Machine-learning estimates, not calculations

At the estimated HSE06 hybrid DFT level, the Ga-S pair (Ga_O–S_N) in Si2N2O [Cmc2_1] shows an association energy (neutral defects, energy cost of separating the pair) of 3.5 eV. According to ML-estimated r2SCAN meta-GGA, diffusion of interstitial W in GaN (charge state 0) has a migration barrier of 2.19 eV.